Estimated by a model fitted to DFT

* YGe₃(010) grown on Tb₂O₂Te(101): surrogate r2SCAN+rVV10 (remark: this method failed a lab check: work of separation) interface separation energy 1.53 J/m^2
* Pm-3m HoTl(100) on Ibam Ba2ZnBi2(010): surrogate r2SCAN+rVV10 (remark: this method failed a lab check: work of separation) interface separation energy 1.28 J/m^2